Learned estimates of DFT results for real and hypothetical materials (not first-principles results):

We ran ML-r2SCAN+rVV10 on SbScS3 (P21/m) and found that its estimated E_g is 0.85 eV.